| Compound | Method | Interfacial dipole energy [eV] |
|---|---|---|
| Fm-3m ScN(100) on C2/c Ta2O5(100) | ML-r2SCAN+rVV10 | -1.9 |
| ZnF₂ (100) [P4₂/mnm]/CaHI (001) [P4/nmm] junction | ML-r2SCAN+rVV10 | 0.3 |
| YSi₂ (001) [I4₁/amd]/Se (101̄0) [P3₁21] junction | ML-r2SCAN+rVV10 | -0.3 |
| Al₄CO₄ (010) [Cmc2₁]/C (111) [Fd3̄m] junction | ML-r2SCAN+rVV10 | -0.1 |
| Sr₂ZnN₂ (001) [I4/mmm]/BaMg₂Bi₂ (0001) [P3̄m1] junction | ML-r2SCAN+rVV10 | -2.4 |
| AlGa₃N₄ (010) [Cm] [wurtzite (11-20)]/Sb₂Te₂Se (0001) [R3̄m] junction | ML-r2SCAN+rVV10 | 0.6 |
| Mg₃Sb₂ (0001) [P3̄m1]/ZrSe₂ (0001) [P3̄m1] junction | ML-r2SCAN+rVV10 | -1.8 |
| Au (111) [Fm3̄m]/MgGeAs₂ (110) [I4̄2d] junction | ML-r2SCAN+rVV10 | 0.7 |